Estimated by a model fitted to DFT

formula & symmetry & system & functional & remark & result \\
\hline
wurtzite AlN & - & V$_\text{Al}$-La$_\text{Al}$ & ML-HSE06 & - & association energy (positive if bound) for (La$_\text{Al}$–V$_\text{Al}$)′′′ from La$_\text{Al}^{×}$ + V$_\text{Al}$′′′ 0.85 eV \\
alpha-Al2O3 & R-3c & Li on Al's site next to interstitial Li & ML-predicted HSE06 & shallow levels aren't counted & (1+/0) level relative to the valence band maximum 0.86 eV \\
monoclinic O$_2$Zr & P2$_1$/c & Co$_\text{i}$-Cl$_\text{O}$ & ML-predicted HSE06 & shallow levels aren't counted & acceptor ionization energy (0/1-) 4.89 eV \\
zinc-blende AsGa & F$\bar{4}$3m & tungsten hopping between interstitial positions, +1 charge state & ML-r²SCAN & - & migration barrier 1.18 eV \\